These calculated values have been blurred a little, so none is exact.

The approximate r²SCAN+rVV10 with HSE06 band edges value of the E_c(Ba2ZrS4) - E_c(KPrS2) for Ba2ZrS4(001) grown on KPrS2(0001) (remark: 4f levels left out) is about -2.58 eV.
In approximate r²SCAN+rVV10 with HSE06 band edges, the E_c(MgAl2O4) - E_c(SrTiN2) associated with Fd-3m MgAl2O4(100) on P4/nmm SrTiN2(001) is 2.02 eV.
The approximate r²SCAN+rVV10 with HSE06 band edges E_c(BaF2) - E_c(TiO2) for BaF2(110) grown on TiO2(110) (P42/mnm) is 3.62 eV.
The approximate r²SCAN+rVV10 with HSE06 band edges prediction for the E_c(GeO2) - E_c(LaAsTe) of tetragonal GeO2(101) grown on LaAsTe(100) is about -0.43 eV.
The short answer is that the approximate r²SCAN+rVV10 with HSE06 band edges E_c(BeTe) - E_c(LaOS) for BeTe(110) grown on LaOS(111) is about -1.05 eV.
With the approximate r²SCAN+rVV10 with HSE06 band edges functional, the E_c(LaOCl) - E_c(Li2S) for LaOCl(001) grown on Li2S(111) works out to -1.93 eV.
Going by approximate r²SCAN+rVV10 with HSE06 band edges, the E_c(Cu2SiS3) - E_c(SrZrN2) for Cu2SiS3(010) grown on SrZrN2(10-14) should be 0.9 eV.
For P213 RuSi(110) on F-43m GaN(110), we find the approximate r²SCAN+rVV10 with HSE06 band edges E_c(RuSi) - E_c(GaN) to be -0.62 eV.
Question: For AlF3(0001) grown on Nb2O5(100), what is the E_c(AlF3) - E_c(Nb2O5) in approximate r²SCAN+rVV10 with HSE06 band edges? Answer: about 3.9 eV.
For Cu2ZnSnS4(100) grown on Si3Ge(110) [diamond structure (100)], approximate r²SCAN+rVV10 with HSE06 band edges gives the E_c(Cu2ZnSnS4) - E_c(Si3Ge) as 0.39 eV.
